Estimates from a network trained on simulations for materials that may not exist (not calculations)

With ML-r2SCAN+rVV10, we obtain for Sc3InS6 in Fdd2 a predicted band gap of 1.59 eV.
Calculations on Hf3VS8 in #166 with ML-r²SCAN yield a formation energy of -1.54 eV/atom.
With ML-r²SCAN, we obtain for the (10-11) surface of BaAg3Zn2 in P6/mmm a work function of 3.29 eV.
Calculations on Si4O in #13 with ML-r²SCAN yield a predicted band gap of 0.68 eV.
Calculations on the junction between KNbO3 and K0.5Na0.5SbO3, pseudomorphic on Ba0.5Pb0.5TiO3(001) with an ML model of a dielectric-dependent hybrid + spin-orbit coupling (remark: this method failed a lab check) yield a hole barrier from the first layer into the second of 0.49 eV.
Calculations on amorphous hafnium zirconium lutetium oxynitride (Hf0.67Zr0.28Lu0.05O0.848N0.752) with ML-r²SCAN (remark: a learned potential made the glass) yield a static dielectric constant of 25.9.
Calculations on the (10-1) surface plane of BaCa5O6 in #12 (from the bulk band edges) with ML-HSE yield an ionization energy of 4.54 eV.
Calculations on CdGaAlSiAs4 in #17 with ML-r2SCANh yield a static dielectric constant of 12.0.
With ML-r²SCAN, we obtain for the (011) surface of LiReO4 in Cmcm an ionization energy of 8.51 eV.
With ML-r2SCAN with HSE06's shift, we obtain for amorphous Hf74Ba26 oxynitride with 67% N (remark: a learned potential made the glass; this method failed a lab check) a predicted Tauc gap of 2.88 eV.
With ML-r²SCAN, we obtain for the (001) surface plane of Ti3Sb2 in #139 a work function of 4.52 eV.
With ML-r²SCAN, we obtain for Ta12C10N5 in #87 (remark: without LO-TO splitting) a highest zone-center phonon frequency of 782 cm-1.
With ML-r²SCAN, we obtain for Li2BaMg2Si2 in #115 a predicted band gap of 0.07 eV.
With ML-RPBE, we obtain for the (110) surface of CaMg9CuAg in Imm2 an adsorption energy of C by RPBE of 2.82 eV.
Calculations on amorphous Al39Si34Sr18Y9 oxide with an ML model of a learned potential yield a density of 3.19 g/cm³.
With ML-r2SCAN, quasi-harmonic to first order, we obtain for HfTi2O6 in #166 a mean linear thermal expansion at 300 K by r2SCAN of 7.0 10⁻⁶/K.
Calculations on the (01-1) surface of Zr2ON2 in P1 with ML-r²SCAN yield an ionization energy of 5.28 eV.
Calculations on Zn3HgTe4 in #215 with an ML model of an optimally tuned hybrid with spin-orbit coupling yield a predicted band gap of 1.53 eV.
With an ML model of the study of a defect (r2SCAN, against HSE06's band edges), we obtain for Ag_{Ti} in TiGeO4 in #65 (remark: further charges may be stable) a defect's formation energy in mid-gap, under the growth that favours it of 3.28 eV.
Calculations on the monolayer HfSe2/HfSiS interface with ML-r2SCAN+rVV10 with HSE06 band edges (remark: this method failed a lab check) yield an electron barrier of 0.25 eV.
With ML-r²SCAN, we obtain for the (101) surface plane of Y2IrPd3In2 in #71 a work function of 3.69 eV.
Calculations on neutral Vac_{Rh} in Hf2TiNi5SnRh9 in #123 (Rh-rich growth conditions) with ML-r²SCAN yield a formation energy of 1.68 eV.
Calculations on a-S0.56Mg0.44 with ML-r2SCAN+rVV10 (remark: a learned potential made the glass) yield a formation energy of -1.53 eV/atom.
With ML-r²SCAN, we obtain for crystalline TiZrC2/a-ZrO2, with 4.5 interfacial O atoms per nm² (remark: a learned potential made the glass) a unrelaxed work of separation of 4.19 J/m².